compound; space group; method; E_form [eV/atom]
Tb3Co5AlSi6; Pmm2; ML-r2SCAN; -0.70
Ga₃SiGe₄Au₃O₁₉; No. 2; ML-r2SCAN; -1.53